Compound & Space group & Case & Functional & Remark & Result \\
\hline
CaNp3SbF16 & Amm2, No. 38 & - & ML-DFT (r2SCAN) & - & cohesive energy (E_coh) 5.32 eV/atom \\
In3Pd2Zn & P4/mmm, No. 123 & - & ML-DFT (r2SCAN) & - & Poisson ratio 0.390 \\
C12H14Br6N2 & P-1, No. 2 & - & ML-r2SCAN + spin-orbit coupling & - & valence-band spin-splitting strength α_v 0.0000 eV Å \\
Dy2GeB8O16 & P2_1/c, No. 14 & temp. 300 K & ML-DFT (r2SCAN) & - & four-phonon scattering as a percentage of all scattering of heat-carrying phonons 8.5 \\
FeVPt2 & P4/mmm, No. 123 & - & ML-DFT (r2SCAN) & - & minimum plasma frequency 3.53 eV \\
AcSi2AuS6 & R3m, No. 160 & - & ML-r2SCAN + spin-orbit coupling & - & CB spin-splitting coefficient α 0.1020 eV Å \\
CaTiTeO6 & P312, No. 149 & Er substituting for Ca, under the most favorable growth conditions for the defect & ML-r2SCAN with HSE06 band edges & further charges may be stable & formation energy at the VBM for charge state +1 -2.47 eV \\
Rb2Ba2FeNb3O12 & R3m, No. 160 & - & ML-r2SCAN+U and HSE06 & - & maximum piezoelectric energy-harvesting figure of merit (FOM) 4.47 GPa \\